Estimated by a model fitted to DFT

cubic zirconium nitride (100) on cubic lanthanum aluminate (100) was studied in surrogate r2SCAN+rVV10 (remark: this method failed a lab check: work of separation), where its ideal work of separation (W_sep) equals 1.68 J m-2.

cubic rubidium iodide (110) on M'-GdTaO4(001) was studied in surrogate r2SCAN+rVV10, where its ideal work of separation (W_sep) equals 0.35 J m-2.